GeTeSe4 (P21/c); ML-HSE06 hybrid DFT; estimated band gap: 1.68 eV
KRb2Sn3S9 (Pm); ML-r2SCAN meta-GGA; r2SCAN high-frequency relative permittivity: 4.50
TiO2 (101) (I41/amd)/rhombohedral RbLuSe2 (10-14) interface; ML-r2SCAN+rVV10 (remark: this method failed a lab check); work of separation (WoS): 0.69 J m⁻²
Ca7AcAu4SO (I4mm); ML-HSE06 hybrid DFT; estimated band gap: 0.00 eV
a-Al0.72Si0.28O1.64; ML-r2SCAN meta-GGA (remark: a learned potential made the glass); static dielectric constant: 7.12
Cr2W3O12 (R-3); ML-r2SCAN+U; formation energy: -2.23 eV per atom
GdYFe3Ni3B2 (P-6m2), (0001) surface plane; ML-r2SCAN meta-GGA; electron work function: 3.24 eV
ScZrTaO6 (P212121), (100) surface plane; ML-r2SCAN meta-GGA; surface energy: 1.40 J m⁻²
Sr2W3O8 (P213); ML-r2SCAN+U; modulus of elasticity in shear: 34.9 GPa
a-Ga0.23Sb0.03Te0.37Se0.37; ML-r2SCAN meta-GGA (remark: a learned potential made the glass); static dielectric constant: 21.2
amorphous Si57Mg43 oxynitride with 40% N; ML-r2SCAN+rVV10 (remark: a learned potential made the glass); mass density: 2.86 g cm⁻³
Sr3AsF3 (Pm-3m), (210) surface plane, from the bulk band edges; ML-HSE06 hybrid DFT; valence band maximum below the vacuum level: 3.35 eV
SrLaSbO (R3m), Sb_O defect, in the growth that favours it most; ML-r2SCAN+rVV10 with HSE06 band edges (remark: further charges may be stable); defect formation energy at mid-gap: 2.27 eV
Li2B2S5O19 (P-1); ML-r2SCAN meta-GGA; isotopically pure average lattice thermal conductivity at 300 K (r2SCAN, BTE): 1.58 W m⁻¹ K⁻¹
amorphous P67Hf21Zr12 oxide; ML-r2SCAN+rVV10 (remark: a learned potential made the glass); formation energy per atom (E_form): -2.80 eV per atom
Al12Co4Si2Ni3Rh3 (P4/nmm); ML-r2SCAN meta-GGA; ħω_p: 3.97 eV
BaSrLaAlSe5 (Fmmm), Se_La defect; ML-HSE06 hybrid DFT (remark: further charges may be stable); trap level E_t − E_v (+/0): 0.67 eV
ScAlO3 (C2/c), (100) surface plane, from the bulk band edges; ML-r2SCAN meta-GGA; valence band maximum below the vacuum level: 7.17 eV
junction between In0.1875Al0.0625Ga0.75N and Al0.875In0.125N (substrate: ZnO(0001)); ML-HSE06+SOC (remark: this method failed a lab check); barrier height for holes going from In0.1875Al0.0625Ga0.75N to In0.125Al0.875N: 0.48 eV
Si0.71875Ge0.21875Sn0.0625/Si0.46875Ge0.53125 on Ge(110); ML-HSE06+SOC (remark: this method failed a lab check); barrier height for holes going from Si0.71875Ge0.21875Sn0.0625 to Si0.46875Ge0.53125: -0.09 eV
Co2Sn9 (Cmcm), (100) surface plane; ML-RPBE; DFT (RPBE) adsorption energy for H*: 0.37 eV
monolayer PtTe2 on IrO2(110); ML-r2SCAN+rVV10; unrelaxed work of adhesion: 1.19 J m⁻²
SrAlF5 (P212121); ML-r2SCAN+rVV10; formation energy: -3.92 eV per atom
Ga3AlSe4 (P3m1), F on Se's site; ML-r2SCAN with HSE06 band edges (remark: further charges may be stable); trap level E_t − E_v (0/-): 0.85 eV